Surrogate-model predictions

estimated r2SCAN run on SiC (space group P63mc), Mn_i with charge +1, 4H finished: migration barrier = 3.27 eV
estimated HSE06 run on polar orthorhombic HfO2, Ti occupying one Hf site and substitutional Te on the O site side by side finished: binding energy with pair and constituents neutral = 1.06 eV
ML-r2SCAN run on θ-Al2O3, mobile interstitial P [+1] finished: migration energy = 0.64 eV
estimated HSE06 run on monoclinic ZrO2, O occupying one Zr site and C occupying one Zr site on neighbouring sites finished: binding energy of the pair in charge state -6 = 0.47 eV